Approximate values: calculated results with some random noise added.

Turning to interstitial chromium (Cr_i) diffusion in α-quartz germanium oxide (triply positive, unpaired electrons: 3), the approximate r2SCAN [0 0 1] migration barrier amounts to about 0.6 eV.
Density functional theory with approximate r2SCAN puts the [1 0 0] migration barrier for interstitial zinc (Zn_i) diffusion in ordered ferroelectric hafnium zirconate (doubly positive) at about 1.9 eV.
We consider interstitial chromium (Cr_i) diffusion in monoclinic zirconium oxide (triply positive, unpaired electrons: 3), for which the approximate HSE06 [1 0 1] migration barrier is about 1.82 eV.
For the energy barrier for three-dimensional migration of Zr migration by the interstitial mechanism in MgO (Fm-3m, rock-salt, charge +2, unpaired electrons: 2) (remark: In r2SCAN a form with the displaced host atom further from the guest, or the host further rearranged, lies up to 0.6 eV below the lowest compact form; If the spin changes on the way, to 0 unpaired electrons, the barrier in r2SCAN could be as low as 0.55 eV; If the spin changes on the way, to 0 unpaired electrons, the barrier in HSE06 could be as low as 0.45 eV), approximate HSE06 yields 0.9 eV.
With exchange and correlation described by approximate r2SCAN, the migration barrier within the (0 0 1) plane for interstitial phosphorus (P_i) diffusion in gallium(III) nitride (GaN) (triply positive) is about 0.84 eV.
Turning to interstitial palladium (Pd_i) diffusion in tetragonal strontium titanium oxide (doubly positive), the approximate r2SCAN energy barrier for three-dimensional migration amounts to about 2.5 eV.
Approximate r2SCAN puts the energy barrier for three-dimensional migration for vacancy-mediated selenium diffusion on the arsenic sublattice in aluminium arsenide (AlAs) (doubly positive) (remark: The guest and the vacancy have formal charges of one sign, so they may repel, and be kept together only by the definition) at about 2.48 eV.
Applied to interstitial gallium (Ga_i) diffusion in zircon-type ZrSiO4 (triply positive), approximate r2SCAN gives the [0 0 1] migration barrier as about 0.5 eV.
For interstitial hydrogen (H_i) diffusion in cadmium(II) telluride (CdTe) (singly negative), the energy barrier for three-dimensional migration expected from approximate r2SCAN is 0.76 eV.
For Ru migration by the interstitial mechanism in SiC (F-43m, 3C, charge +2), the approximate HSE06 energy barrier for three-dimensional migration is about 3.2 eV.
What does approximate r2SCAN give for the energy barrier for three-dimensional migration of interstitial arsenic (As_i) diffusion in zinc telluride (ZnTe) (singly positive)? about 0.5 eV.
